Surrogate-model predictions

Compound  Theory  Remark  Work of separation [J/m^2]
Im-3m Cr(111) on Pm-3m VRh3(110)  ML-estimated r2SCAN+rVV10  -  5.11
cubic GeTe(100) deposited on tetragonal Sr$_{2}$ZnN$_{2}$(001)  ML-estimated r2SCAN+rVV10  -  0.61
tetragonal Bi$_{2}$O$_{2}$Se(103) deposited on orthorhombic LaAsTe(001)  ML-estimated r2SCAN+rVV10  -  0.99
tetragonal ZnSb$_{2}$O$_{6}$(100) deposited on orthorhombic Si$_{2}$N$_{2}$O(010)  ML-estimated r2SCAN+rVV10  -  3.24
tetragonal HfSiO$_{4}$(100) deposited on hexagonal MoSe$_{2}$(0001)  ML-estimated r2SCAN+rVV10  -  0.39
P63/mmc PtSb(10-10) on Pm-3m BaSnO3(100)  ML-estimated r2SCAN+rVV10  this method failed a lab check: work of separation  0.78
cubic Rh$_{2}$P(111) deposited on cubic Na(111)  ML-estimated r2SCAN+rVV10  -  1.47
rhombohedral NiS(11$\bar{2}$0) deposited on tetragonal BaTiO$_{3}$(100)  ML-estimated r2SCAN+rVV10  this method failed a lab check: work of separation  0.81
hexagonal WC(10$\bar{1}$1) deposited on orthorhombic W$_{2}$C(111)  ML-estimated r2SCAN+rVV10  -  5.17
rhombohedral Cs$_{2}$O(0001) deposited on cubic AlAs(111)B  ML-estimated r2SCAN+rVV10  -  0.54
Pd$_{2}$Si(11$\bar{2}$1) (Fe2P type) with a Sr(111) overlayer  ML-estimated r2SCAN+rVV10  this method has passed no lab check, and failed one on pairs that react  2.12
hexagonal Cr$_{2}$AlC(0001) deposited on tetragonal Mn$_{2}$Au(110)  ML-estimated r2SCAN+rVV10  -  4.37
hexagonal WC(10$\bar{1}$1) deposited on cubic Co(111)  ML-estimated r2SCAN+rVV10  -  4.6
cubic Ag(110) deposited on cubic HoRh(111)  ML-estimated r2SCAN+rVV10  -  2.6
orthorhombic CaAg(111) deposited on cubic Pd$_{3}$Sn(100)  ML-estimated r2SCAN+rVV10  -  2.93
hexagonal NbN(10$\bar{1}$0) deposited on cubic PdSb$_{2}$(100)  ML-estimated r2SCAN+rVV10  -  0.91
WO$_{2}$(100) (tugarinovite type) with a TiN(001) overlayer  ML-estimated r2SCAN+rVV10  this method has passed no lab check, and failed one on pairs that react  1.73
cubic V$_{3}$Sb(100) deposited on hexagonal TiSe(10$\bar{1}$0)  ML-estimated r2SCAN+rVV10  -  2
Pt(111) on LaOBr(001) (matlockite structure)  ML-estimated r2SCAN+rVV10  this method failed a lab check: a work of adhesion's change between two substrates  0.55
monoclinic Ni$_{3}$Sn$_{4}$(100) deposited on cubic SrPd$_{2}$(100)  ML-estimated r2SCAN+rVV10  -  2.25
tetragonal Nb$_{5}$Se$_{4}$(110) deposited on monoclinic TaAs$_{2}$(10$\bar{1}$)  ML-estimated r2SCAN+rVV10  -  0.98
hexagonal Na$_{3}$P(0001) deposited on cubic CdF$_{2}$(111)  ML-estimated r2SCAN+rVV10  -  0.76
hexagonal TaSi$_{2}$(0001) deposited on tetragonal CsN$_{3}$(110)  ML-estimated r2SCAN+rVV10  this method failed a lab check: work of separation  0.19
cubic HgPo(110) deposited on hexagonal Ta$_{2}$AlC(0001)  ML-estimated r2SCAN+rVV10  -  2.86
tetragonal Hf$_{5}$Te$_{4}$(110) deposited on cubic MgIn$_{2}$S$_{4}$(100)  ML-estimated r2SCAN+rVV10  this method failed a lab check: work of separation  1
hexagonal Pd$_{2}$Ge(11$\bar{2}$1) deposited on cubic YbPd(111)  ML-estimated r2SCAN+rVV10  -  2.71
cubic YAg(110) deposited on monoclinic NdNbO$_{4}$(010)  ML-estimated r2SCAN+rVV10  this method failed a lab check: work of separation  1.68
cubic LaNi$_{2}$(100) deposited on monoclinic BiVO$_{4}$(010)  ML-estimated r2SCAN+rVV10  this method failed a lab check: work of separation  1.95
cubic LuMg(100) deposited on cubic YZn(100)  ML-estimated r2SCAN+rVV10  -  3.33
orthorhombic Sr$_{3}$Sn$_{2}$O$_{7}$(100) deposited on cubic RbGeI$_{3}$(110)  ML-estimated r2SCAN+rVV10  -  0.25
Fm-3m YH2(111) on R-3m RbLaSe2(10-14)  ML-estimated r2SCAN+rVV10  this method failed a lab check: work of separation  0.59
rhombohedral LaCuO$_{3}$(10$\bar{1}$4) deposited on cubic SnTe(110)  ML-estimated r2SCAN+rVV10  this method failed a lab check: work of separation  1.23